Estimated by a model fitted to DFT

Calculations on monoclinic Ta₂Te₃(20-1)/tetragonal TaTe₄(100) with surrogate r2SCAN+rVV10 yield a separation work of 0.27 J m-2.